Neural-network predictions for known or invented materials (not calculations)

formula	space group	system	theory	remark	result
LuCu2Hf2F15	#13	-	ML-PBE0	-	E_form -3.38 eV atom⁻¹
Mg7Sc5Zn12Ga24	#156	-	ML-DFT-r2SCAN	-	predicted electronic band gap 0.00 eV
glassy Fe–W–P (88 at.% Fe, 3 at.% W and 9 at.% P)	-	-	ML-DFT-r2SCAN	a learned potential made the glass	energy of formation from the elements 0.05 eV atom⁻¹
zirconium boron calcium oxide glass (B/(Zr+B+Ca) = 0.19, Ca/(Zr+B+Ca) = 0.14)	-	-	ML-r²SCAN+rVV10	a learned potential made the glass	Young's modulus of elasticity 115 GPa
TaN (100)/1L-WSSe (S side down) contact	-	-	ML-r²SCAN+rVV10	-	unrelaxed work of adhesion 1.47 J m⁻²
Ir (111)/1L-α-In2Se3 (octahedral In down) contact	-	-	ML-r²SCAN+rVV10	-	unrelaxed work of adhesion 1.65 J m⁻²
Sn10Rb16Bi2O8	P-1	-	ML-r²SCAN+rVV10	-	conduction-band effective mass 1.12 m₀
Mn3Ni4Al	#69	Al and Mn on each other's sites, charge: 0	ML-DFT-r2SCAN	-	formation energy of a close antisite pair 0.03 eV